HgMg₃Te₄ in I4̄2m, #121 was studied in ML-r²SCAN and r²SCAN+rVV10, where its static dielectric constant equals 9.6.
Within ML-r2SCAN, Rb₂B₂(SeO₃)₃F₂ in Cm, #8 is found to have a static dielectric constant of 6.43.
Nd₂SeS₂ in P3̄m1, #164 was studied in ML-r²SCAN and r²SCAN+rVV10, where its static dielectric constant equals 15.8.
C₁₈H₂₄K₂O₈S₂ in P1̄, #2 was studied in ML-r²SCAN+rVV10 and HSE06, where its static dielectric constant equals 3.91.
Gd₆Mn₂Ga₂Bi₂S₁₇ in P6₃, #173 was studied in ML-r²SCAN and HSE06, where its static dielectric constant equals 20.3.
ZnTiSb₂O₆ in P1, #1 was studied in ML-r2SCAN, where its static dielectric constant equals 25.4.
Rb₃SiF₇ in P4/mbm, #127 was studied in ML-r2SCAN, where its static dielectric constant equals 6.8.
Cu4CdZnGe2O8 in P21/c was studied in ML-r2SCAN, where its static dielectric constant equals 10.2.
LiLa₂CuO₂Se₂ in P4̄m2, #115 was studied in ML-r²SCANh, where its static dielectric constant equals 18.4.
Cu2MgSiSe2S2 in Fmm2 was studied in ML-r2SCAN, where its static dielectric constant equals 8.9.
Within ML-r2SCAN, GaGeSi₂N₅ in P2₁/m, #11 is found to have a static dielectric constant of 8.4.
Ag₂ZnO₂ in P4₃2₁2, #96 was studied in ML-PBE0, where its static dielectric constant equals 9.5.
Within ML-r²SCAN+U and PBEsol+U, YAlNi₂Pd₃O₁₁ in P1̄, #2 is found to have a static dielectric constant of 16.1.
Within ML-r²SCAN and r²SCAN+rVV10, Sr₂CaSb₂ in Cmc2₁, #36 is found to have a static dielectric constant of 14.2.
Ba₃CdTa₂O₉ in P3̄m1, #164 was studied in ML-r2SCAN, where its static dielectric constant equals 46.9.
MgIn₂Se₄ in R3̄m, #166 was studied in ML-r²SCAN and r²SCAN+rVV10, where its static dielectric constant equals 10.4.
Lu₂(CN₂)₃ in C2/m, #12 was studied in ML-r²SCAN and HSE06, where its static dielectric constant equals 10.3.
KLu(SO4)2 in R-3 was studied in ML-r²SCAN+rVV10, where its static dielectric constant equals 7.0.
Within ML-r2SCAN, LiTlCd₂FeS₄ in P3m1, #156 is found to have a static dielectric constant of 16.0.
BVO₄ in P2/c, #13 was studied in ML-r2SCAN, where its static dielectric constant equals 9.4.
Within ML-r2SCAN, HoMg2H7 in P41212 is found to have a static dielectric constant of 16.6.
Within ML-r²SCAN+U and HSE06, Ba2CoRuO6 in C2/m is found to have a static dielectric constant of 24.7.
PbGa2S4 in Pnma was studied in ML-r2SCAN, where its static dielectric constant equals 34.4.
Within ML-r²SCAN+U and HSE06, K₆Sr₂V₄F₂₅ in P2₁/c, #14 is found to have a static dielectric constant of 7.7.
MgCdSi₂As₄ in I4̄, #82 was studied in ML-r²SCANh, where its static dielectric constant equals 11.5.
Within ML-r2SCAN, Sr2ZnSi2OS6 in P-421m is found to have a static dielectric constant of 8.1.
Within ML-r²SCAN and HSE06, Ca3MoO5 in P1 is found to have a static dielectric constant of 14.8.
Within ML-r²SCAN+U and PBEsol+U, NiScF₆ in R3̄, #148 is found to have a static dielectric constant of 7.9.
Zn(NH2)F in Pna21 was studied in ML-r2SCAN, where its static dielectric constant equals 5.01.
Within ML-r2SCAN, MgLaRhO₄ in Imma, #74 is found to have a static dielectric constant of 15.2.
Nd₂GeO₅ in P2₁/c, #14 was studied in ML-r2SCAN, where its static dielectric constant equals 13.5.
Within ML-r²SCAN+U and HSE06, La₄PtO₈ in Cmmm, #65 is found to have a static dielectric constant of 18.4.